Formula & Symmetry & Functional & Cohesive energy E$_c$ [eV/atom] \\
\hline
Mg-Ga compound Mg$_2$Ga$_3$ & R-3c, #167 & ML-r²SCAN & 2.45 \\
TiSb2Pd8 & Imm2 & ML-r²SCAN & 4.36 \\
Ta2Nb2Ga6Si2S & R3m & ML-r²SCAN & 4.89 \\
Ti4In3 & I4/mmm & ML-r²SCAN & 3.89 \\
Pu$_2$Ba$_6$Sb$_3$Te & C2/m, #12 & ML-r²SCAN+rVV10 & 3.81 \\
Ru$_4$Cs$_8$SeO$_3$F$_{20}$ & C2/c, #15 & ML-r²SCAN+rVV10 & 4.11 \\
Ti-Ni-Hg compound Ti$_2$NiHg & P4/mmm, #123 & ML-r²SCAN+rVV10 & 4.10 \\
Y4In4Cu7Ni & Fm-3m & ML-r²SCAN & 3.98 \\
strontium scandium telluride (SrSc$_6$Te$_8$) & P2/m, #10 & ML-r²SCAN & 4.39 \\
Zr-Ti-Al compound ZrTi$_2$Al$_2$ & P4/mbm, #127 & ML-r²SCAN & 4.77 \\
Ru2Rh3 & Cmcm & ML-r²SCAN & 5.81 \\
CaMn8Se16 & P-3m1 & ML-r²SCAN+rVV10 & 3.72 \\
Y13Bi4Te3P4Se & R-3m & ML-r²SCAN+rVV10 & 5.15 \\
Hf-Zn-Sn-Pd compound HfZnSnPd & Amm2, #38 & ML-r²SCAN & 4.22 \\
HgGaCdTl$_3$K$_2$Te$_6$ & Cc, #9 & ML-r²SCAN+rVV10 & 2.68 \\
Ce2Ga8Co6BiPd2 & P-31c & ML-r²SCAN & 4.02 \\
uranium manganese carbide (UMnC) & P2/c, #13 & ML-r²SCAN & 5.67 \\
Ba2Rh(OH)7 & C2/c & ML-r²SCAN & 4.24 \\
molybdenum platinum phosphide (MoPt$_3$P$_5$) & P3m1, #156 & ML-r²SCAN+rVV10 & 5.08 \\
Ra$_2$IClF$_2$ & P4mm, #99 & ML-r²SCAN+rVV10 & 4.80 \\
Ti-W-Pt compound TiWPt$_6$ & P4/mmm, #123 & ML-r²SCAN & 6.27 \\
cesium sodium thallium hydride (Cs$_3$NaTl$_2$H$_6$) & P-3m1, #164 & ML-r²SCAN+rVV10 & 2.07 \\
Pb$_4$O$_8$SeH$_2$ & P-1, #2 & ML-r²SCAN+rVV10 & 4.02 \\
BeSr$_3$Rb$_6$I$_2$F$_{12}$ & I4$_1$/a, #88 & ML-r²SCAN & 4.38 \\